Ca2NiSn2 (space group Pmmn, orthorhombic), (031) facet; ML-DFT (r2SCAN); surface energy: 0.8 J/m²
Fr2O4TiZn (space group P2_1, monoclinic); ML-DFT (r2SCAN); electronic permittivity by r2SCAN: 3.4
ordered ZnTe0.2S0.8 (space group I-4, tetragonal); ML-r²SCANh; electronic permittivity: 5.7
Ge12Hf3O32Ru (space group P1, triclinic); ML-hybrid DFT (HSE06); predicted band gap: 2.8 eV
Ba4Mn4O11 (space group Pmma, orthorhombic); ML-r²SCAN+U and PBEsol+U; electronic permittivity: 6.3
Pt3Mo on amorphous SiO2; ML-DFT (r2SCAN) (remark: a learned potential made the glass); unrelaxed work of separation: 0.6 J/m²
AgBaInSe3 (space group Cmcm, orthorhombic), (011) facet; ML-r²SCAN+rVV10; ionization potential: 5.4 eV
DyInSTe (space group P-6m2, hexagonal); ML-hybrid DFT (HSE06); electronic permittivity: 9
Se5ThY2 (space group Pnma, orthorhombic); ML-r²SCAN+rVV10; mean electron mass: 0.7 electron masses
RhSb3Tb (space group I4mm, tetragonal); ML-DFT (r2SCAN); bulk modulus: 86 GPa
monolayer WSe2 on Zn(10-10); ML-r²SCAN+rVV10; unrelaxed work of separation: 0.4 J/m²
C16H17N5O2 (space group Cc, monoclinic); ML-r²SCAN+rVV10; hole mass: 11 m_e
ClFO2S (space group I222, orthorhombic); ML-DFT (r2SCAN); electronic permittivity: 2.2
GdNaTe3Zn (space group Cmcm, orthorhombic); ML-r²SCAN+rVV10 and PBEsol; static permittivity: 16
a-Hf0.62Si0.38O1.04N0.64; ML-DFT (r2SCAN) (remark: a learned potential made the glass); static dielectric constant: 16
Hf2Rh21V14Zn8 (space group P4/mmm, tetragonal); ML-DFT (r2SCAN); plasma frequency: 2.6 eV